# A fitted model's guesses for possibly hypothetical materials (not simulated directly)

Formula, Space group, Method, Predicted VBM–CBM gap [eV]
orthorhombic Ga₂SnO₄, Imma, ML-hybrid DFT (HSE06), 1.93
BaInSiF, P4/nmm, ML-hybrid DFT (HSE06), 0.00
tetragonal In₂Ir₃Li₃, P-4m2, ML-hybrid DFT (HSE06), 0.00
tetragonal BiIn₂N, P4/nmm, ML-hybrid DFT (HSE06), 0.00